Estimates for ideal, clean interfaces

formula  theory  remark  work of separation [J/m²]
Cmce CoGe2(110) on R-3m Y2C(0001)  ML-predicted r2SCAN+rVV10  -  3.24
AlInAs2(112) [zincblende (110)]/ceria(111) stack  ML-predicted r2SCAN+rVV10  -  0.97
AgMg(110) deposited on Pb-ended tetragonal perovskite-type lead titanate (100)  ML-predicted r2SCAN+rVV10  this method failed a lab check: a work of adhesion's change between two substrates  0.88
Zr2Ni(110)/strontium fluoride (111) stack  ML-predicted r2SCAN+rVV10  this method failed a lab check: work of separation  0.95